Estimates, from a fitted model

# ML-estimated Debye characteristic temperature [kelvins]; ML-estimated volume per atom [Å³]
Ni6Cd16Au7, 212 17.38
Sc3Cr4Co3As3O9, 407 12.60
Si8Ta7Ir6, 295 14.61
Ta4Pd3Yb16, 135 28.8
NaNi2S2, 307 16.11
Hf5ZnSn3, 282 20.7
YTeP, 288 24.2
Nb2SiC, 505 13.62
Al1.01Co0.297Fe0.198Ni0.495, 555 12.07
SnP2, 308 20.5
VFe0.95Os0.15Sb, 332 16.27
YbBe2Sb2 [P-3m1, trigonal], 258 21.5
GaCo2In, 354 13.54
ZrAs2Pd4 [P42/mnm, tetragonal], 241 16.06
Ni13Eu, 396 12.16
Au0.7Pd0.3S2 [P-3m1, trigonal], 211 20.2
NiS1.13Te0.87, 267 18.40
Sc2SnRh, 297 19.39
TbGaSi, 365 19.64
NbB12, 992 7.60
ZrFeP, 468 14.15
K3Pr3Ho2O9, 345 17.07
HgAsS, 153 23.4
LiY0.3Ho0.7Se2 [R-3m, rhombohedral], 252 23.0